VLiSi$_{2}$N$_{4}$ in P6$_{3}$/mmc by ML-r²SCAN+rVV10 → plasma frequency 1.0 eV
Bi$_{2}$VLu in P2$_{1}$/m by ML-r²SCAN+rVV10 → plasma frequency 2.2 eV
In$_{2}$CuNb in P4/mmm by ML-r2SCAN → plasma frequency 4.3 eV
Pd$_{6}$Ga$_{2}$In$_{3}$ZnSc$_{12}$ in P4mm by ML-r2SCAN → plasma frequency 3.4 eV
Ti$_{4}$ZrTe$_{8}$ in R$\bar{3}$m by ML-r²SCAN+rVV10 → plasma frequency 2.1 eV
Li$_{2}$YAl$_{7}$Sn$_{7}$Ge$_{14}$Pt$_{31}$ in R3 by ML-r2SCAN → plasma frequency 2.5 eV
IrRhTiY in F$\bar{4}$3m by ML-r2SCAN → plasma frequency 4.7 eV
CuPd$_{8}$Sb$_{2}$ in Cm by ML-r2SCAN → plasma frequency 4.1 eV